crystal	space group	system	method	remark	result
hexagonal WS2(0001)/orthorhombic RuSb2(101) stack	-	-	ML-r2SCAN+rVV10 with HSE06 band edges	-	valence offset (film less substrate) -0.6 eV
Zn2AuFeS4	I-42m, no. 121	-	ML-DFT-r2SCAN	-	mean electron mass 4 electron masses
La2CaO2	C2/m, no. 12	-	ML-DFT-HSE06	-	estimated band gap 0.0 eV
Pb0.5Sr0.5HfO3/LaInO3 heterojunction, strained to LaScO3 (001)	-	-	an ML model of a dielectric-dependent hybrid with spin–orbit coupling	this method failed a lab check	electron barrier from the first layer into the second 0.1 eV
YCoAl	Amm2, no. 38	-	ML-DFT-r2SCAN	-	energy of formation -0.3 eV per atom
Ca2MgV2O8	Amm2, no. 38	-	ML-DFT-r2SCAN	-	hole mass 5 m_e
half-Heusler HoAuSn(110)/hexagonal GaN(11-20) stack	-	-	ML-r2SCAN+rVV10 with HSE06 band edges	4f levels left out	valence offset (film less substrate) 2.3 eV
ZnS0.5625Se0.125Te0.3125/In0.75Al0.25As0.125P0.875 heterojunction, strained to GaAs (001)	-	-	ML-HSE06 with spin–orbit coupling	this method failed a lab check	hole barrier from the first layer into the second -0.1 eV
Al4SiO8	C2/m, no. 12	Mg_{Al} center	ML-r2SCAN with HSE06 band edges	further charges may be stable	transition level above valence band (0/-1) 1.6 eV
Ge0.65625Si0.34375/Ge0.78125Si0.21875 heterojunction, strained to Ge (001)	-	-	ML-HSE06 with spin–orbit coupling	this method failed a lab check	hole barrier from the first layer into the second -0.1 eV
yttrium(III) selenide	Fddd, no. 70	F_{Se} center, Δμ at the growth limit of lowest defect ΔH_f	ML-r2SCAN+rVV10 with HSE06 band edges	further charges may be stable	formation energy with Fermi level in mid gap 0.4 eV
Na9ScMo6O24	R-3	-	ML-DFT-r2SCAN	without LO-TO splitting	top optical phonon 963 cm⁻¹
Ga0.875In0.125P/Al0.1875Ga0.8125P0.875Sb0.125 heterojunction, strained to GaP (001)	-	-	ML-HSE06 with spin–orbit coupling	this method failed a lab check	electron barrier from the first layer into the second -0.2 eV
Te0.68Nb0.26Bi0.06O2.1 glass	-	-	ML-r2SCAN+rVV10	a learned potential made the glass	formation energy -1.6 eV/atom
CrPt3/Si(100) metal-semiconductor junction	-	-	ML-r2SCAN with HSE06 band edges	this method failed a lab check	electron barrier 0.7 eV
LaMnN2	Pmm2	-	ML-DFT-r2SCAN	-	electronic permittivity 14
rubidium iodide(1 0 0)	Fm-3m, no. 225	-	ML-DFT-r2SCAN	-	ionization potential 5.9 eV
In6TeO12	R-3, no. 148	C_{O} center	ML-DFT-HSE06	further charges may be stable	transition level above valence band (0/-1) 2.9 eV
Lu3Ca gate on a-Al2O3, with 7 interfacial O atoms per nm²	-	-	ML-DFT-r2SCAN	a learned potential made the glass; this method failed a lab check	effective work function 3.1 eV
Cs8Cd9Te15	Cm	(010) surface, from the bulk band edges	ML-r2SCAN+rVV10	-	ionization potential 4.3 eV
Lu2WO6	P2_12_12_1, no. 19	-	ML-DFT-r2SCAN	-	bulk modulus 155 GPa
In0.45Ge0.34Zn0.21O1.57 glass	-	-	ML-r2SCAN+rVV10	a learned potential made the glass	density 5.8 g/cm³
Cs2HgSnTe4	P-1	-	ML-r2SCAN+rVV10	-	bulk modulus 14 GPa
Ag4TeSe5	I4/m	(112) surface	ML-DFT-r2SCAN	-	surface energy 0.4 J/m²